Estimates, from a fitted model

For each compound: ML-estimated formation enthalpy [eV/atom]; ML-estimated CTE [ppm/°C]; ML-estimated bulk modulus [GPa]
TlCd = -0.01, 36.4, 37.1
NaClO2F2 = -1.02, 44.6, 18.0
Te6O11 = -1.11, 16.3, 46.6
Sr15Co2As3N9 = -0.87, 14.8, 60
GdCoO3 = -2.59, 10.0, 177
Ti2CoIr = -0.66, 9.6, 199
TiW2O6 = -2.43, 6.0, 224
LaY3S6 = -2.40, 11.7, 75
CsNdF4 = -3.94, 20.1, 44.3
Cs2AgNdCl6 = -2.18, 24.9, 25.9
ReI4 = -0.12, 28.1, 14.1
Eu0.1Nd0.9CoO2.985 = -2.59, 9.6, 175
FeNi8 = -0.08, 12.2, 188
Te2V2O11 = -1.64, 8.9, 55
Cs4IrSe4 [C2/m] = -1.03, 29.2, 16.1
YTlS1.9Se0.1 = -1.67, 15.4, 47.2
NaTeBr2Cl = -1.01, 33.3, 15.7
K3LiPrFe3O8 = -2.14, 14.0, 83
V3Al7 = -0.26, 11.5, 122
Ni2SiSe4 = -0.46, 14.6, 74
Ti2CoNi = -0.40, 10.9, 153
Cu3P2 = -0.14, 15.0, 109
Sr5CuO6 = -2.69, 12.7, 106
Pr0.25Nd0.75CoO2.985 = -2.58, 9.9, 176